Properties predicted by machine learning

Within ML-DFT-r2SCAN, La2Zr2O5S2 (I4/mmm, No. 139) is found to have an effective hole mass of 0.92 m_0.